Estimates for ideal, clean interfaces

According to estimated r²SCAN+rVV10, P63/mmc VP(10-10)/Pm-3m TbZn(100) has a work of separation of 2.95 J/m². At the estimated r²SCAN+rVV10 level, Pnma BaCeO3(010) on Pbca PdS2(001) shows a work of separation of 0.72 J/m². According to estimated r²SCAN+rVV10, P63/mmc Dy(0001) on Pnma Co2Si(001) has a work of separation of 3.74 J/m². At the estimated r²SCAN+rVV10 level, Pnma PdGe(101)/P21212 Pd7Se4(010) shows a work of separation of 2.31 J/m². At the estimated r²SCAN+rVV10 level, I41md NbP(001)/R-3m B6O(01-12) (remark: this method failed a lab check: work of separation) shows a work of separation of 4.19 J/m². At the estimated r²SCAN+rVV10 level, Fd-3m LiGa(110)/P63/mmc C(0001) shows a work of separation of 0.39 J/m². At the estimated r²SCAN+rVV10 level, Pm-3m YPd3(100)/P6/mmm ThNi2(0001) shows a work of separation of 3.51 J/m². According to estimated r²SCAN+rVV10, Cmcm NbB(111)/Fm-3m Al(100) has a work of separation of 3.67 J/m².